Estimated by a model fitted to DFT

surrogate HSE06 run on 4H-SiC (P63mc), Au on Si's site next to Se on Si's site finished: binding energy (positive if they attract) (Au_Si(-2) + Se_Si(+2) → Au_Si–Se_Si(0)) = 2.02 eV